| Crystal | Space group | Theory | max. shear d coefficient [pC/N] |
|---|---|---|---|
| AlBiBa2S5 | Cmc2_1, No. 36 | ML-r2SCAN+rVV10 and HSE06 | 15.8 |
| ordered CdTe0.75Se0.25 | P-43m, No. 215 | ML-r2SCAN+rVV10 and r2SCAN | 5.2 |
| Ca4P2S | I-42d, No. 122 | ML-DFT-r2SCAN | 15.1 |
| SmZn2AgO4 | I-42m, No. 121 | ML-DFT-r2SCAN | 21.5 |